Machine-learning estimates, not calculations

## P-31m Ta2N(10-10) on Pnma GeSe(100)
surrogate r2SCAN+rVV10 results
remark: this method failed a lab check: work of separation
work of interfacial separation: 2.32 J m-2

## cubic LaZn(110)/half-Heusler TmNiSb(110)
surrogate r2SCAN+rVV10 results
remark: this method failed a lab check: work of separation
work of interfacial separation: 2.05 J m-2

## trigonal BaMg2As2(0001)/hexagonal WSe2(0001)
surrogate r2SCAN+rVV10 results
work of interfacial separation: 0.43 J m-2

## A15 W(110)/orthorhombic GeAsSe(001)
surrogate r2SCAN+rVV10 results
remark: this method failed a lab check: work of separation
work of interfacial separation: 2.61 J m-2

## cubic Yb(111)/cubic SrSe(100)
surrogate r2SCAN+rVV10 results
remark: this method failed a lab check: work of separation
work of interfacial separation: 0.76 J m-2

## cubic BaMoO3(110)/orthorhombic Ca2SiO4(100)
surrogate r2SCAN+rVV10 results
remark: this method failed a lab check: work of separation
work of interfacial separation: 0.91 J m-2

## Im-3m W(110) on Immm LiC(101)
surrogate r2SCAN+rVV10 results
remark: this method failed a lab check: work of separation
work of interfacial separation: 2.3 J m-2

## R-3m PtTe(0001) on P63/mmc K3Bi(0001)
surrogate r2SCAN+rVV10 results
remark: this method failed a lab check: work of separation
work of interfacial separation: 0.62 J m-2